Estimates for ideal, clean interfaces

formula	theory	work of separation [J/m²]
film of Pd3Sn (111) on CuAl2 (110)	surrogate r²SCAN+rVV10	3.06